# ML estimates for materials that may not exist (not simulated directly)

We ran ML-r2SCAN+U on CrMg$_2$Ni$_2$O$_{10}$V [P-1] and found that its specific heat c$_v$ at 298 K is 0.68 J/(g K).

We ran ML-r2SCAN on Mg$_5$Pt$_9$Pu$_3$Sn$_2$ [F-43m] and found that its specific heat c$_v$ at 298 K is 0.16 J/(g K).

When Gd$_2$Ge$_4$In$_2$O$_{19}$Ta$_2$ [P-1] is calculated with ML-r2SCAN, the specific heat c$_v$ at 298 K is 0.36 J/(g K).

We ran ML-r2SCAN+U on KV(TaO4)2 [C2/m] and found that its specific heat c$_v$ at 298 K is 0.39 J/(g K).

We ran ML-r2SCAN on CoLi$_3$O$_2$ [Pnma] and found that its specific heat c$_v$ at 298 K is 1.0 J/(g K).

When BiCl$_2$H$_4$O$_4$Y [P2$_1$] is calculated with ML-r2SCAN+rVV10, the specific heat c$_v$ at 298 K is 0.45 J/(g K).

We ran ML-r2SCAN on MgCoSi [Pnma] and found that its specific heat c$_v$ at 298 K is 0.59 J/(g K).

When BaCr$_2$O$_8$Ti$_2$ [I4$_1$/acd] is calculated with ML-r2SCAN+U, the specific heat c$_v$ at 298 K is 0.52 J/(g K).

When Al$_2$Cr$_4$Ni$_3$O$_{20}$Sb [P1] is calculated with ML-r2SCAN+U, the specific heat c$_v$ at 298 K is 0.60 J/(g K).

When Cl$_6$Cs$_2$LiSc [Fm-3m] is calculated with ML-r2SCAN+rVV10, the specific heat c$_v$ at 298 K is 0.45 J/(g K).

When Be$_3$O$_{14}$P$_2$Pb$_3$Te [P321] is calculated with ML-r2SCAN, the specific heat c$_v$ at 298 K is 0.36 J/(g K).

We ran ML-r2SCAN on Na$_2$O$_{12}$SrV$_4$ [P4/nbm] and found that its specific heat c$_v$ at 298 K is 0.67 J/(g K).

When HfNiSi [Pnma] is calculated with ML-r2SCAN, the specific heat c$_v$ at 298 K is 0.25 J/(g K).

When BiScSe$_3$ [R3m] is calculated with ML-r2SCAN+rVV10, the specific heat c$_v$ at 298 K is 0.24 J/(g K).

When CaCu3Bi4O12 [Im-3] is calculated with ML-r2SCAN+U, the specific heat c$_v$ at 298 K is 0.33 J/(g K).

We ran ML-r2SCAN+U on MgO$_{12}$Si$_4$W$_2$ [C2] and found that its specific heat c$_v$ at 298 K is 0.44 J/(g K).

We ran ML-r2SCAN+U on Cr$_4$FeMnO$_8$ [Cm] and found that its specific heat c$_v$ at 298 K is 0.57 J/(g K).

We ran ML-r2SCAN+U on CaCoO$_4$Pd [Imma] and found that its specific heat c$_v$ at 298 K is 0.51 J/(g K).

When N$_2$OSr$_4$ [P2$_1$/c] is calculated with ML-r2SCAN, the specific heat c$_v$ at 298 K is 0.40 J/(g K).

When Ge$_2$La$_6$S$_{14}$Zn [P3] is calculated with ML-r2SCAN, the specific heat c$_v$ at 298 K is 0.35 J/(g K).

We ran ML-r2SCAN on GaGd$_3$MnS$_7$ [P6$_3$] and found that its specific heat c$_v$ at 298 K is 0.34 J/(g K).

When Ba$_2$Bi$_2$O$_5$ [C2/m] is calculated with ML-r2SCAN, the specific heat c$_v$ at 298 K is 0.26 J/(g K).

When F$_{12}$Ga$_2$MnVY$_2$ [P-1] is calculated with ML-r2SCAN+U, the specific heat c$_v$ at 298 K is 0.61 J/(g K).

When BaGd$_2$O$_4$ [Fd-3m] is calculated with ML-r2SCAN, the specific heat c$_v$ at 298 K is 0.29 J/(g K).

When As$_2$Ni$_3$O$_{24}$P$_4$Si$_3$ [P2$_1$/m] is calculated with ML-r2SCAN, the specific heat c$_v$ at 298 K is 0.62 J/(g K).

When Al$_5$Co$_6$Mg [Cmmm] is calculated with ML-r2SCAN, the specific heat c$_v$ at 298 K is 0.50 J/(g K).

When BeO$_9$Si$_3$Ti [P-6c2] is calculated with ML-r2SCAN, the specific heat c$_v$ at 298 K is 0.75 J/(g K).

We ran ML-r2SCAN on B$_7$BaC$_2$Fe$_4$Th$_2$ [P2/c] and found that its specific heat c$_v$ at 298 K is 0.32 J/(g K).

We ran ML-r2SCAN+rVV10 on Nb3PBr7 [P3m1] and found that its specific heat c$_v$ at 298 K is 0.30 J/(g K).

We ran ML-r2SCAN+rVV10 on AgCs$_2$S$_4$V [Fddd] and found that its specific heat c$_v$ at 298 K is 0.33 J/(g K).

We ran ML-r2SCAN on AgAlGe$_2$Hg$_2$S$_3$Te$_5$ [I-4] and found that its specific heat c$_v$ at 298 K is 0.23 J/(g K).

When Mn$_2$S$_7$Ti$_4$ [P6$_3$cm] is calculated with ML-r2SCAN, the specific heat c$_v$ at 298 K is 0.56 J/(g K).